Learned estimates of DFT results for materials that may not exist (not first-principles results).

According to ML-r²SCAN+rVV10 with HSE06 band edges, trigonal GeO2(10-10)/Cu2ZnSnS4(100), lattice match 2 has a valence-band offset (GeO2 minus Cu2ZnSnS4) of -3.31 eV.
At the ML-r²SCAN+rVV10 with HSE06 band edges level, orthorhombic BaTiO3(100)/CoInS2(101) [I-42d], lattice match 2 shows a valence-band offset (BaTiO3 minus CoInS2) of -2.07 eV.
According to ML-r²SCAN+rVV10 with HSE06 band edges, Cu3AsS4(010)/HfPdSn(110) has a valence-band offset (Cu3AsS4 minus HfPdSn) of -0.16 eV.
At the ML-r²SCAN+rVV10 with HSE06 band edges level, InGaAs2(100) [zincblende (110)]/cubic GaN(110) shows a valence-band offset (InGaAs2 minus GaN) of 1.69 eV.
At the ML-r²SCAN+rVV10 with HSE06 band edges level, P63/mmc Al5C3N(0001) on I4mm Pb2ZrTiO6(110) [perovskite (100)] shows a valence-band offset (Al5C3N minus Pb2ZrTiO6) of 1.51 eV.
According to ML-r²SCAN+rVV10 with HSE06 band edges, GaSb(110)/Bi2Te3(0001) has a valence-band offset (GaSb minus Bi2Te3) of 0.87 eV.
According to ML-r²SCAN+rVV10 with HSE06 band edges, cubic CdSe(111)A/BaPbO3(001), lattice match 3 has a valence-band offset (CdSe minus BaPbO3) of 0.63 eV.
At the ML-r²SCAN+rVV10 with HSE06 band edges level, ZrMo2O8(001)/ScNiSb(110) shows a valence-band offset (ZrMo2O8 minus ScNiSb) of -3.90 eV.
At the ML-r²SCAN+rVV10 with HSE06 band edges level, BaSnO3(100)/HfSiO4(100) shows a valence-band offset (BaSnO3 minus HfSiO4) of 0.76 eV.
At the ML-r²SCAN+rVV10 with HSE06 band edges level, ZnAl2Te4(100)/rhombohedral Al2O3(01-12), lattice match 2 shows a valence-band offset (ZnAl2Te4 minus Al2O3) of 1.97 eV.
At the ML-r²SCAN+rVV10 with HSE06 band edges level, MgCl2(0001)/Rb2O(100) shows a valence-band offset (MgCl2 minus Rb2O) of -6.01 eV.
According to ML-r²SCAN+rVV10 with HSE06 band edges, R-3 ZnTiO3(0001) on Pmn21 AgCd2GaS4(110) has a valence-band offset (ZnTiO3 minus AgCd2GaS4) of -1.25 eV.